The (100) surface of TlGa<sub>3</sub>O<sub>6</sub> (Pna2<sub>1</sub>, no. 33) was studied in ML-r2SCAN, where its surface energy equals 1.1 J m⁻².

potassium in cobalt at 650 K was studied in ML-r2SCAN, where its segregation free energy at grain boundaries (ΔF<sub>seg</sub>) equals -1.9 eV.

Within ML-r2SCAN+rVV10, Ca<sub>5</sub>MgSr<sub>4</sub>O<sub>10</sub> (Pmma, no. 51) is found to have a bulk modulus K of 111 GPa.

Within ML-r2SCAN+rVV10, NaTlTcCl<sub>6</sub> (P-31c, no. 163) (remark: without LO-TO splitting) is found to have a highest Γ-point phonon frequency of 335 cm-1.